## ZrGa on AlN(10-10)
ML-r2SCAN with HSE06 band edges results
remark: this method failed a lab check
electron barrier: 2.51 eV

## hexagonal Ta₂Ga₂C [P6₃/mmc]
ML-r2SCAN+rVV10 results
energy of formation: -0.45 eV per atom

## cubic IrOs₂Ga(211) surface [Fm-3m]
ML-r2SCAN meta-GGA results
surface energy: 2.26 J/m²

## orthorhombic BaCdO₂(001) surface [Pnma]
ML-r2SCAN+rVV10 results
surface energy: 1.14 J/m²

## triclinic AgTiO₃ [P-1]
ML-r2SCAN and HSE06 results
static permittivity: 25.5

## RbAlSnO4 [I-4]
ML-r2SCAN+rVV10 results
mean electron mass: 0.50 electron masses

## orthorhombic Ca₂MgBi₂(111) surface [Cmc2₁]
ML-r2SCAN+rVV10 results
ionization potential: 3.80 eV

## bismuth-II, dilute Ru solute
ML-r2SCAN+rVV10 results
heat of solution from its element: 1.94 eV

## AgAl on amorphous SiO2
ML-r2SCAN meta-GGA results
remark: a learned potential made the glass
unrelaxed work of separation: 0.35 J/m²

## a-(SiO₂)₀.₉₄₇(Sc₂O₃)₀.₀₅₃
an ML model of a learned potential results
density: 2.27 g/cm³

## MoO₂(010) [P2₁/c]/BaMg₂P₂(10-11) [P-3m1] stack, coincidence cell 3
ML-r2SCAN+rVV10 with HSE06 band edges results
remark: this method failed a lab check
electron barrier: 1.44 eV

## W(110)/matlockite-structured BiOCl(001)
ML-r2SCAN+rVV10 results
remark: this method failed a lab check
work of separation: 0.66 J/m²